Machine-learning estimates, not calculations

beryllium oxide (BeO) in #186, Ta_{i} migration, wurtzite, triply positive by estimated r2SCAN meta-GGA → migration barrier 2.01 eV
lanthanum oxide (La2O3) in #164, vacancy-assisted diffusion of substitutional As on O sites, hexagonal, singly positive by ML-estimated HSE06 hybrid DFT → migration barrier 2.04 eV
zinc-blende Si0.5Ge0.5, C_{Ge}-As_{Si}, ordered mixed crystal by surrogate HSE06 hybrid DFT → pairing energy for EF at midgap (positive = bound) -0.25 eV
bixbyite In2O3, v_{O}-Be_{In} by ML-predicted HSE06 hybrid DFT (remark: shallow levels aren't counted) → (2+/+) thermodynamic transition level above the valence band edge 0.52 eV
gallium oxide (Ga2O3) in #12, Ta_{i} migration, β-phase, doubly positive by surrogate r2SCAN meta-GGA → migration barrier 1.36 eV
m-HfO2, Ta_{Hf}-Cu_{Hf} by surrogate HSE06 hybrid DFT (remark: shallow levels aren't counted) → (−/2−) thermodynamic transition level below the conduction band edge 2.81 eV
gallium phosphide (GaP), Ni_{i}-F_{P} by estimated HSE06 hybrid DFT (remark: shallow levels aren't counted) → (0/2−) thermodynamic transition level above the valence band edge 1.9 eV
Ge, Cu_{i}-Bi_{Ge} by ML-estimated HSE06 hybrid DFT → pairing energy for neutral defects (positive = bound) -0.04 eV